Predictions of a model fitted to DFT for materials that may not exist (not simulated directly):

When the B2 NdCd(110)/tetragonal barium tungstate (001) interface is calculated with ML-r2SCAN+rVV10 with HSE06 band edges (remark: this method failed a lab check; 4f levels left out), the n-type barrier height is 0.90 eV.
When Na in Au at 600 K is calculated with ML-DFT-r2SCAN, the GB segregation free energy is -0.24 eV.
When Ag₆SrGe₆ [Immm, No. 71] is calculated with ML-DFT-r2SCAN, the ΔEf is 0.02 eV atom⁻¹.
When SrSeHI [Pm, No. 6] is calculated with ML-DD-r2SCANH with spin-orbit coupling, the estimated band-gap energy is 5.27 eV.
When the a-HfSiO₄/crystalline AlRu interface is calculated with ML-DFT-r2SCAN (remark: a learned potential made the glass), the unrelaxed Wad is 1.46 J/m^2.
When the a-HfSiO₄/HfV interface is calculated with ML-DFT-r2SCAN (remark: a learned potential made the glass), the unrelaxed Wad is 2.91 J/m^2.
We ran ML-DFT-r2SCAN on Y7Ga16Sb [P6/mmm] and found that its ΔEf is -0.65 eV atom⁻¹.
We ran ML-r2SCAN with hybrid band edges on the interface between a-Ge₀.₈Al₀.₂O₁.₉ and gallium antimonide (remark: a learned potential made the glass; this method failed a lab check) and found that its conduction band step from GaSb to Ge₀.₈Al₀.₂O₁.₉ is 1.24 eV.
We ran ML-DFT-r2SCAN on Sn₂GaV₉ [P-3c1, No. 165] and found that its bulk elastic modulus is 129 GPa.
When CoV₁₁ [Immm, No. 71] is calculated with ML-DFT-r2SCAN, the bulk elastic modulus is 178 GPa.
We ran ML-r2SCAN+rVV10 on Al4Zn2Te7Se [P2] and found that its estimated band-gap energy is 1.96 eV.
When a-Si₂₁.₄Y₈Mg₇.₆Ba₅O₃₈.₈N₁₉.₁ is calculated with ML-DFT-r2SCAN (remark: a learned potential made the glass), the static dielectric constant ε0 is 11.2.
When ordered Sr₀.₅Ca₀.₅HoSbSe [I4/mmm, No. 139] is calculated with ML-DFT-r2SCAN, the bulk elastic modulus is 56 GPa.
When Rh and Sb on each other's sites in MnRh3Sb4 [Aem2] (charge: 0) is calculated with ML-DFT-r2SCAN, the site-exchange energy for two neighboring atoms is 3.01 eV.
When TmCu3Zn4O12 [Im-3] is calculated with ML-r2SCAN+U, the shear modulus G is 70 GPa.
We ran ML-DD-RSH-CAM on Si on the Hf site in HfMg₆O₈ [Fm-3m, No. 225] (remark: further charges may be stable) and found that its (0/+) level relative to the valence band maximum is 1.98 eV.
We ran ML-DFT-r2SCAN on an amorphous SiO₂–HfO₂ dielectric stack incorporating a layer of Sm–Li–O with cation fractions of 75% Sm and 25% Li (remark: a learned potential made the glass; this method failed a lab check; the HfO2 is largely crystalline) and found that its threshold voltage shift ΔVth is -0.640 V.
We ran ML-r2SCAN+U and HSE06 on WRb₂OF₆ [Cm, No. 8] and found that its low-frequency dielectric constant is 5.75.
We ran ML-r2SCAN+rVV10 on silver(111) bonded to Al-terminated Nb₂AlC(0001) (remark: this method failed a lab check) and found that its work of separation is 2.64 J/m^2.
We ran an ML model of a dielectric-dependent hybrid + SOC on β-(Al₀.₇₅In₀.₂₅)₂O₃/β-Al₀.₂₅In₀.₂₅Ga₁.₅O₃ (substrate: β-Al₁.₅In₀.₂₅Ga₀.₂₅O₃(001)) (remark: this method failed a lab check) and found that its valence band step from β-Al₀.₂₅In₀.₂₅Ga₁.₅O₃ to β-Al₁.₅In₀.₅O₃ is -0.25 eV.
We ran ML-DFT-HSE06 on SnHf₁₅Cs₂O₃₃ [Cc, No. 9] and found that its electronic contribution to the dielectric constant is 3.63.
We ran ML-DFT-r2SCAN on amorphous SiO2/HfO2 with an oxide layer of 75% Rb and 25% Pb (remark: a learned potential made the glass; this method failed a lab check; the HfO2 is largely crystalline) and found that its threshold voltage shift ΔVth is -1.832 V.
We ran ML-DFT-r2SCAN on a (221)-oriented Ca₃GeH₂ surface [Cmcm, No. 63] and found that its valence band maximum below the vacuum level is 3.00 eV.
When TaTiRaRbO₆ [R3m, No. 160] is calculated with ML-DFT-r2SCAN, the low-frequency dielectric constant is 47.7.
We ran ML-DFT-r2SCAN on HgZn₂Ti₃K₆Se₁₂ [R3m, No. 160] and found that its electronic dielectric permittivity εel (r2SCAN meta-GGA) is 5.36.
When C22H12Br4CrO2S16 [P1] is calculated with ML-r2SCAN+rVV10, the plasma frequency is 0.48 eV.
We ran an ML model of a dielectric-dependent hybrid + SOC on β-Al₀.₅In₀.₂₅Ga₁.₂₅O₃/β-(Al₀.₇₅In₀.₂₅)₂O₃ (substrate: β-Al₀.₇₅Ga₁.₂₅O₃(001)) (remark: this method failed a lab check) and found that its conduction band step from β-Al₀.₅In₀.₂₅Ga₁.₂₅O₃ to β-Al₁.₅In₀.₅O₃ is 0.59 eV.
When ordered CaSe₀.₇₅S₀.₂₅ [R3m, No. 160] is calculated with ML-r2SCAN+rVV10, the effective mass of electrons is 0.60 m_e.
We ran ML-r2SCAN+rVV10 on a (30-1)-oriented IrPdSe₄ surface [P2/m, No. 10] and found that its γ_surf is 0.67 J/m^2.
When NiMgTb₄P₄ [P-6m2, No. 187] is calculated with ML-DFT-r2SCAN, the plasma frequency is 2.10 eV.
We ran ML-r2SCAN+rVV10 on a neutral vacancy on the Sn sublattice in SnNi₇Fr₂Te₉ [P3, No. 143] (Sn-rich) and found that its ΔEf is 1.39 eV.
When Ga₄AuCu [P4/mmm, No. 123] is calculated with ML-DFT-r2SCAN, the shear modulus G is 27.3 GPa.